orthorhombic GaInAu2S4(010) slab (I222, no. 23)
functional: ML-r2SCAN meta-GGA
ionization potential (IP): 6.25 eV

monoclinic Bi2CoGa8 (C2/m, no. 12)
functional: ML-HSE06 hybrid DFT
estimated E_g: 0.00 eV

trigonal Sn2In2SbTe6 (P3m1, no. 156)
functional: ML-r2SCAN+rVV10
formation enthalpy: -0.28 eV atom⁻¹

amorphous Si71Al29 oxynitride with 34% N
functional: ML-r2SCAN with HSE06's shift
remark: a learned potential made the glass; this method failed a lab check
estimated Tauc bandgap E_g: 5.50 eV

tetragonal AlIn5Mg4 (P4/mmm, no. 123)
functional: ML-r2SCAN meta-GGA
ħω_p: 8.34 eV

amorphous (ZnO)0.47(SnO2)0.31(MgO)0.22
functional: ML-r2SCAN+rVV10
remark: a learned potential made the glass
mass density: 5.59 g cm⁻³

orthorhombic InYS3 (P2_12_12_1, no. 19)
functional: ML-HSE06 hybrid DFT
estimated E_g: 2.70 eV

Mg3BeS4 (I-42m), S migration by the vacancy mechanism, charge: -2, path: the easiest
functional: ML-HSE06 on a learned potential's paths
diffusion barrier: 1.33 eV

amorphous Si50Al50 oxide
functional: an ML model of a learned potential
mass density: 2.48 g cm⁻³

monoclinic MnBa2Te3(010) slab (Cc, no. 9), from the bulk band edges
functional: ML-HSE06 hybrid DFT
ionization potential (IP): 5.13 eV

B-terminated aluminium diboride-structured ZrB2(0001) with a Pd(111) overlayer
functional: ML-r2SCAN+rVV10
remark: this method failed a lab check
work of separation W_sep: 4.74 J m⁻²

Na4Pr2BeSiO8 (P-42m)
functional: ML-r2SCAN meta-GGA
formation enthalpy: -2.73 eV atom⁻¹